Estimated by a model fitted to DFT

{"compound": "monoclinic HfO2", "space_group": "P21/c", "system": "complex of F on the O sublattice and Cd occupying one Hf site at nearest-neighbour separation", "method": "estimated HSE06", "energy lowering upon pairing, Cd_Hf(0) + F_O(+1) → Cd_Hf–F_O(+1) [eV]": 0.45}